Values estimated by a neural network

When AgZr4Te8 (space group R-3m) is calculated with ML-r²SCAN, the 550 nm reflectance is 32.8 %.